# Values estimated by a neural network for real and hypothetical materials (not first-principles results)

With ML-r2SCAN+rVV10, we obtain for the (001) surface of HfZr2O6 in P21/c (from the bulk band edges) a VBM depth below vacuum of 7.62 eV. Calculations on amorphous HfO2–TiO2–Ta2O5–Nb2O5 (37.7 mol% HfO2, 36.5 mol% TiO2, 15.7 mol% Ta2O5, 10.1 mol% Nb2O5) with ML-r2SCAN with HSE06's shift (remark: a learned potential made the glass; this method failed a lab check) yield an estimated Tauc gap of 4.28 eV. Calculations on tetragonal TeO2(100) covered by cubic Pb(100) with ML-r2SCAN+rVV10 with HSE06 band edges (remark: this method failed a lab check) yield a Schottky barrier height for electrons of 1.54 eV. Calculations on amorphous Cr70In17Pb13 oxynitride with 56% N with ML-r2SCAN+rVV10 (remark: a learned potential made the glass) yield a volumetric mass density of 5.48 g/cm^3. With an ML model of the study of a defect (r2SCAN+rVV10, against HSE06's band edges), we obtain for a H interstitial defect in Be5Sb2Te4 in #119 (remark: further charges may be stable) a defect formation energy for a midgap Fermi level, minimized over the allowed atomic chemical potentials of 1.65 eV. With ML-r2SCAN+rVV10, we obtain for C6H5O2N in #35 an estimated band gap Eg of 3.09 eV. With ML-DFT-r2SCAN, we obtain for a neutral O monovacancy in Ba2NdBiO6 in #12 (oxygen chemical potential at its upper limit) a formation energy E_f of 2.67 eV. With ML-DFT-r2SCAN, we obtain for Sr6Ca3Mn2CuSb9 in #194 (remark: without LO-TO splitting) a highest optical phonon frequency at Γ of 226 1/cm.